Estimated by a model fitted to DFT

A complex of a carbon monovacancy and a scandium-for-silicon substitution in 3C-silicon carbide [F4̄3m] was studied in ML-predicted HSE06 (remark: shallow levels aren't counted), where its transition level above valence band (+1/0) equals 1.65 eV.

A complex of a tin-for-boron substitution and an oxygen-for-nitrogen substitution in zincblende boron nitride was studied in ML-HSE06 (remark: shallow levels aren't counted), where its transition level above valence band (+2/+1) equals 3.1 eV.

A complex of interstitial nitrogen and a molybdenum-for-zirconium substitution in monoclinic zirconia [P2₁/c] was studied in ML-estimated HSE06 (remark: shallow levels aren't counted), where its transition level above valence band (+5/+4) equals 0.72 eV.

Within ML-HSE06, a complex of a tin-for-titanium substitution and a potassium-for-strontium substitution in tetragonal strontium titanate (remark: shallow levels aren't counted) is found to have a transition level above valence band (0/-1) of 0.45 eV.

Within ML-predicted HSE06, a complex of a zinc-for-gallium substitution and a tellurium-for-nitrogen substitution in gallium nitride (GaN) (remark: shallow levels aren't counted) is found to have a transition level above valence band (+2/+1) of 0.32 eV.

Within ML-HSE06, Ca on Si's site next to interstitial F in Si2N2O [Cmc21] (remark: shallow levels aren't counted) is found to have a transition level above valence band (-1/-2) of 2.68 eV.

A complex of an oxygen monovacancy and a strontium-for-aluminum substitution in θ-alumina [C2/m] was studied in ML-predicted HSE06 (remark: shallow levels aren't counted), where its transition level above valence band (+1/-1) equals 4.26 eV.

Within estimated HSE06, a complex of interstitial iron and a hafnium-for-silicon substitution in α-quartz silica [P3₂21] (remark: shallow levels aren't counted) is found to have a transition level above valence band (+1/0) of 4.14 eV.